Predictions of a model fitted to DFT.

Calculations on the (111) surface of ONi3 [Pm-3m] with ML-RPBE yield an adsorption energy of atomic sulfur at the GGA-RPBE level of -1.59 eV.

Calculations on Ca2Au4Pd3In [P-4m2] with ML-r²SCAN yield a formation energy of -0.55 eV atom⁻¹.

With ML-r²SCAN, we obtain for Ti5Ge3 on 6H-SiC (000-1) an areal energy density of the interface of 1.95 J/m2.

With ML-r²SCAN+rVV10, we obtain for C13H8Cu2Br2O5 [C2/c] an effective mass of a hole (m*h) of 7.6 m_e.

Calculations on amorphous Al–Y–Ti–O (18.6 at.% Al, 14 at.% Y, 6.2 at.% Ti and 61.2 at.% O) with ML-r²SCAN (remark: a learned potential made the glass) yield a formation energy per atom (ΔEf) of -3.37 eV atom⁻¹.

With ML-r²SCAN, we obtain for a (0 3 -4) slab of triclinic GeN [P1] a valence band maximum below the vacuum level of 5.23 eV.

Calculations on amorphous La–Ba–O (26.5 at.% La, 16.9 at.% Ba and 56.6 at.% O) with ML-r²SCAN with HSE06's shift (remark: a learned potential made the glass; this method failed a lab check) yield a predicted optical gap E_opt from Tauc extrapolation of 4.32 eV.

Calculations on monoclinic NaMoO2(PO4) [P21/c] with ML-r²SCAN yield an effective mass of a hole (m*h) of 9.8 m_e.

Calculations on monoclinic K3NaGa4O8 [Cm] with ML-r²SCAN yield an effective mass of a hole (m*h) of 6.6 m_e.

Calculations on orthorhombic La2Bi2Hf3O12 [Fmm2] with ML-r²SCAN yield an average electron effective mass of 0.56 m_e.

With ML-r²SCAN, we obtain for a (0 0 1) slab of monoclinic RhSi29N40 [Pm] a valence band maximum below the vacuum level of 5.67 eV.

With ML-r²SCAN+rVV10, we obtain for PdS2 monolayer supported on VN (100) an unrelaxed work of adhesion of 0.81 J/m2.